ML-r²SCAN+rVV10, quasi-harmonic to first order gives Sc$_2$Ba$_2$Te$_5$ (Pnma, #62) a r2SCAN-calculated average linear thermal expansivity at room temperature of 15 ppm/K.
an ML model of a dielectric-dependent hybrid with spin–orbit coupling gives BaTiO3/NaSbO3 on LSAT(001) (remark: this method failed a lab check) a valence band offset of BaTiO$_3$ with respect to NaSbO$_3$ of 1.3 eV.
ML-r²SCAN with HSE06 band edges predicts that a gold-on-barium substitution in BBO (BaB$_2$O$_4$) (C2/c, #15) (remark: further charges may be stable) has an ε(+/0) − E$_v$ of 1.5 eV.
an ML model of a dielectric-dependent hybrid with spin–orbit coupling gives the β-Al$_{0.25}$In$_{0.5}$Ga$_{1.25}$O$_3$/β-Al$_{1.5}$In$_{0.5}$O$_3$ heterojunction (substrate: β-Ga$_2$O$_3$(001)) (remark: this method failed a lab check) a conduction band offset of β-Al$_{1.5}$In$_{0.5}$O$_3$ with respect to β-Al$_{0.25}$In$_{0.5}$Ga$_{1.25}$O$_3$ of 1.0 eV.